Values estimated by a neural network.

Calculations on monoclinic C<sub>10</sub>H<sub>14</sub>TaO<sub>5</sub>P (P2<sub>1</sub>, No. 4) with ML-r2SCAN+rVV10 shifted to the HSE06 gap yield a refractive-index anisotropy at 589 nm of 0.120. Calculations on NH4CsI2 (I41/amd) with ML-r2SCAN+rVV10 shifted to the HSE06 gap yield a refractive-index anisotropy at 589 nm of 0.0158.